crystal, symmetry, case, theory, remark, result
EuIr, Pnma, (001) surface, ML-r2SCAN, -, surface energy 1.03 J/m²
ZnS0.625Te0.375/Si0.46875Ge0.40625Sn0.125 on GaAs(001), -, -, ML-HSE06 with spin–orbit coupling, this method failed a lab check, hole barrier from the first layer into the second -0.89 eV